Output of a DFT surrogate for materials that may not exist:

melt-quenched amorphous Si0.31Al0.23Sr0.23Zr0.23OxNy (N/(N+O) = 0.11) / ML-r2SCAN+rVV10 (remark: a learned potential made the glass) / ΔE_form -3.06 eV per atom
melt-quenched amorphous Ta0.83Ti0.1Hf0.07O2.415 / ML-r2SCAN+rVV10 (remark: a learned potential made the glass) / ΔE_form -3.10 eV per atom
melt-quenched amorphous Hf0.53Al0.47OxNy (N/(N+O) = 0.36) / ML-r2SCAN+rVV10 (remark: a learned potential made the glass) / ΔE_form -2.74 eV per atom
amorphous Hf36Zr32La32 oxide / ML-r2SCAN+rVV10 (remark: a learned potential made the glass) / ΔE_form -3.75 eV per atom
melt-quenched amorphous Sn0.82K0.18O1.73 / ML-r2SCAN+rVV10 (remark: a learned potential made the glass) / ΔE_form -1.76 eV per atom
amorphous Si72Y11Al9P8 oxide / ML-r2SCAN+rVV10 (remark: a learned potential made the glass) / ΔE_form -3.02 eV per atom
amorphous Bi51Ta29Hf20 oxide / ML-r2SCAN+rVV10 (remark: a learned potential made the glass) / ΔE_form -2.44 eV per atom
melt-quenched amorphous Sr0.81Al0.19O1.095 / ML-r2SCAN+rVV10 (remark: a learned potential made the glass) / ΔE_form -3.07 eV per atom